Machine-learning estimates, not calculations

compound	symmetry	case	method	binding energy (positive if they attract) (F_O(+1) + Be_i(+2) → F_O–Be_i(+3)) [eV]
monoclinic hafnium oxide	P2$_1$/c	F–Be complex (F$_\text{O}$–Be$_\text{i}$)	estimated HSE	-0.45